Surrogate-model predictions for known or invented materials (not first-principles results):

ML-hybrid DFT (HSE06) predicts that orthorhombic Hf2NZn (#63) has an estimated band gap of 0.00 eV.